Machine-learning estimates for possibly hypothetical materials (not simulated directly).

GaAuK2 [R3m, rhombohedral], (11-20) surface plane
functional: an ML model of the study of adsorption in HSE06+D4 (starting from r2SCAN's structures)
adsorption energy of O by HSE06+D4: -0.80 eV

In2La3NaSe8 [I-42d, tetragonal]
functional: ML-r2SCAN
shear modulus: 21.0 GPa

SnZr3Pb4O12 [Pm, monoclinic], (10-1) surface plane
functional: ML-r2SCAN
surface energy: 1.01 J/m²

SeAg4 [Fddd, orthorhombic], (010) surface plane
functional: ML-r2SCAN
work function: 4.71 eV

CuZnCaBa5Si [Cmce, orthorhombic]
functional: ML-PBEsol
shear modulus: 9.1 GPa

FeSiTe [P4/nmm, tetragonal]
functional: ML-r2SCAN
phonon-limited resistivity at 300 K: 44.2 μΩ cm

amorphous As29Ge16Ga14S29Te12
functional: an ML model of a learned potential
density: 4.24 g/cm³

HgCa3F8 [Pm-3m, cubic], F vacancy
functional: ML-HSE06
remark: further charges may be stable
transition level above valence band (0/-1): 4.94 eV

K3NdAs2O8 [P21/m], (100) surface, from the bulk band edges
functional: ML-r2SCAN
remark: 4f levels left out
ionization energy: 5.16 eV

NbYSi [I4/mmm, tetragonal]
functional: ML-r2SCAN
bulk modulus: 104 GPa

junction between Ba0.5Pb0.5Hf0.5Ti0.5O3 and LaScO3, coherently strained to (001)-oriented Ba0.5Sr0.5Zr0.25Ti0.75O3
functional: an ML model of a dielectric-dependent hybrid+SOC
remark: this method failed a lab check
hole barrier from the first layer into the second: 0.61 eV

HfK2O3 [C2/m, monoclinic]
functional: ML-r2SCAN
electron effective mass: 0.67 electron masses